Estimates for ideal, clean interfaces

Task: estimate the estimated r2SCAN+rVV10 result for Fm-3m YH2(110) on Cmce Ga(111).
Answer: separation work 1.73 J m⁻²

Task: estimate the estimated r2SCAN+rVV10 result for bcc V(110)/cubic ZrMo2(110).
Answer: separation work 4.76 J m⁻²

Q: What does estimated r2SCAN+rVV10 give for the Ir(111)–C49-structured TiSi2(111) interface (remark: this method has passed no lab check, and failed one on pairs that react)?
A: The ideal work of separation (W_sep) is 4.2 J m⁻².

Q: What does estimated r2SCAN+rVV10 give for R-3m NaTmS2(10-14) on Cmc21 Bi2SiO5(100)?
A: The separation work is 1.1 J m⁻².